Estimated by a model fitted to DFT

Compound  Method  Remark  Result
SiGe(110)/Rb2PtCl6(110) interface  ML-r2SCAN+rVV10  -  work per unit area to separate the interface into two free surfaces 0.75 J/m^2
K3AuO(100)/BaSb2O6(10-12) interface  ML-r2SCAN+rVV10  -  work per unit area to separate the interface into two free surfaces 1 J/m^2
Cmcm HfGe2(001) on P-3m1 SrMg2Bi2(10-11)  ML-r2SCAN+rVV10  this method failed a lab check: work of separation  work per unit area to separate the interface into two free surfaces 0.97 J/m^2
P63mc AlN(10-10) on I41/amd YPO4(110)  ML-r2SCAN+rVV10  -  work per unit area to separate the interface into two free surfaces 1.11 J/m^2
V2AlC(0001)/Ho(10-10) interface  ML-r2SCAN+rVV10  -  work per unit area to separate the interface into two free surfaces 3.55 J/m^2
Li(110)/Ta-terminated tungsten carbide-type TaN(0001) interface  ML-r2SCAN+rVV10  this method has passed no lab check, and failed one on pairs that react  reversible work per unit area to separate the interface into two free surfaces 2.66 J/m^2
CuAl(10-1)/hexagonal NbN(10-11) interface  ML-r2SCAN+rVV10  -  work per unit area to separate the interface into two free surfaces 3.07 J/m^2
PtSi(101)/MgGeP2(110) interface  ML-r2SCAN+rVV10  this method failed a lab check: work of separation  work per unit area to separate the interface into two free surfaces 1.85 J/m^2
SrSnO3(001)/BAs(110) interface  ML-r2SCAN+rVV10  -  work per unit area to separate the interface into two free surfaces 2.11 J/m^2
YB6(110)/TiN(100) interface  ML-r2SCAN+rVV10  -  work per unit area to separate the interface into two free surfaces 2.04 J/m^2
Pt6Si5(001)/SrAgP(10-10) interface  ML-r2SCAN+rVV10  this method failed a lab check: work of separation  work per unit area to separate the interface into two free surfaces 1.4 J/m^2
LaCd(110)/SrRuO3(100) interface  ML-r2SCAN+rVV10  -  work per unit area to separate the interface into two free surfaces 3.79 J/m^2
Cmcm ZrSi2(001) on Fm-3m ErAs(100)  ML-r2SCAN+rVV10  -  work per unit area to separate the interface into two free surfaces 1.38 J/m^2
LaSb(100)/Pb(100) interface  ML-r2SCAN+rVV10  -  work per unit area to separate the interface into two free surfaces 0.83 J/m^2
I41/amd YVO4(100) on I4/mmm Ba2ZnN2(101)  ML-r2SCAN+rVV10  -  work per unit area to separate the interface into two free surfaces 0.59 J/m^2
K(110)/Pb-terminated PbTiO3(100) interface  ML-r2SCAN+rVV10  this method failed a lab check: a work of adhesion's change between two substrates  reversible work per unit area to separate the interface into two free surfaces 0.53 J/m^2